Estimates, from a fitted model

# ML-estimated volume per atom [Å^3]; ML-estimated modulus of elasticity [GPa]; ML-estimated bulk modulus K [GPa]; ML-estimated formation enthalpy [eV/atom]; ML-estimated Debye temperature [K]
BaVZnAs1.5P0.5O9: 13.39 100 69 -2.24 379
ScSb5S3: 25.9 51 40 -0.61 217
K2PbC4O4: 16.29 38 33 -1.04 240
IrS7I2: 26.3 31 18 -0.15 181
AsCs5In4Se14Si2: 32.9 25 17 -0.94 146
aluminum copper tungsten oxide (Al0.1Cu2.9WO6): 11.95 130 120 -1.41 377
orthorhombic CsTi4H8ClO2 (space group P2_12_12_1): 12.07 62 36 -1.10 357
K2Be2PtI6Cl4: 33.0 15 13 -1.11 124